Surrogate-model predictions for possibly hypothetical materials:

Pb (001)/ZnTiO₃ (0001) (ilmenite structure) interface by ML-r2SCAN+rVV10 (remark: this method failed a lab check) → interfacial work of separation 0.61 J/m²
Rh (001)/Ti₂N (101) (anti-rutile structure) interface by ML-r2SCAN+rVV10 (remark: this method failed a lab check) → interfacial work of separation 4.64 J/m²
Na (110)/La-terminated La₂SiO₅ (010) (X1 oxyorthosilicate structure) interface by ML-r2SCAN+rVV10 (remark: this method failed a lab check) → interfacial work of separation 0.57 J/m²
Cu3Au(111) on SnO2-ended BaSnO3(001) (cubic perovskite structure) by ML-r2SCAN+rVV10 (remark: this method failed a lab check) → interfacial work of separation 1.48 J/m²
Ta (110)/YAlO₃ (100) (orthorhombic perovskite structure) interface by ML-r2SCAN+rVV10 (remark: this method failed a lab check) → interfacial work of separation 2.02 J/m²
Rh (111)/N-terminated Ta₂N (0001) (ε-Fe2N structure) interface by ML-r2SCAN+rVV10 (remark: this method failed a lab check) → interfacial work of separation 2.75 J/m²
Ba (110)/BaSO₄ (100) (baryte structure) interface by ML-r2SCAN+rVV10 (remark: this method failed a lab check) → interfacial work of separation 0.64 J/m²
Al (001)/SnO2-terminated BaSnO₃ (001) (cubic perovskite structure) interface by ML-r2SCAN+rVV10 (remark: this method failed a lab check) → interfacial work of separation 2.07 J/m²
Os(0001) on TeO2(101) (paratellurite structure) by ML-r2SCAN+rVV10 (remark: this method failed a lab check) → interfacial work of separation 1.41 J/m²
Zn (0001)/VN (110) (rock salt structure) interface by ML-r2SCAN+rVV10 (remark: this method failed a lab check) → interfacial work of separation 2.01 J/m²
Re (0001)/LaB₆ (111) (calcium hexaboride structure) interface by ML-r2SCAN+rVV10 (remark: this method failed a lab check) → interfacial work of separation 2.95 J/m²
Ti (0001)/Bi₂O₃ (1̄01) (bismite structure) interface by ML-r2SCAN+rVV10 (remark: this method failed a lab check) → interfacial work of separation 4.73 J/m²
Mo (110)/ReO₃ (110) (rhenium trioxide structure) interface by ML-r2SCAN+rVV10 (remark: this method failed a lab check) → interfacial work of separation 2.85 J/m²
NiAl (110)/ZnF₂ (110) (rutile structure) interface by ML-r2SCAN+rVV10 (remark: this method failed a lab check) → interfacial work of separation 0.74 J/m²
Co (0001)/W₂C (111) (ζ-Fe2N structure) interface by ML-r2SCAN+rVV10 (remark: this method failed a lab check) → interfacial work of separation 3.82 J/m²
Au (111)/NbC (001) (rock salt structure) interface by ML-r2SCAN+rVV10 (remark: this method failed a lab check) → interfacial work of separation 1.81 J/m²
Ni (111)/Y₂SiO₅ (001) (X2 oxyorthosilicate structure) interface by ML-r2SCAN+rVV10 (remark: this method failed a lab check) → interfacial work of separation 1.17 J/m²
Pt(001) on WSi2(101) (molybdenum disilicide structure) by ML-r2SCAN+rVV10 (remark: this method failed a lab check) → interfacial work of separation 4.80 J/m²
Mo (110)/Ni₂B (112) (CuAl2 structure) interface by ML-r2SCAN+rVV10 (remark: this method failed a lab check) → interfacial work of separation 4.84 J/m²
Tl(0001) on Ti2N(110) (anti-rutile structure) by ML-r2SCAN+rVV10 (remark: this method failed a lab check) → interfacial work of separation 2.06 J/m²
Rh(001) on Pt2Si(101) (ThH2 structure) by ML-r2SCAN+rVV10 (remark: this method failed a lab check) → interfacial work of separation 3.59 J/m²
Pb(001) on SrF2(111) (fluorite structure) by ML-r2SCAN+rVV10 (remark: this method failed a lab check) → interfacial work of separation 0.26 J/m²
RuAl (110)/BeAl₂O₄ (100) (olivine structure) interface by ML-r2SCAN+rVV10 (remark: this method failed a lab check) → interfacial work of separation 1.72 J/m²
Sb (0001)/SrO (001) (rock salt structure) interface by ML-r2SCAN+rVV10 (remark: this method failed a lab check) → interfacial work of separation 0.35 J/m²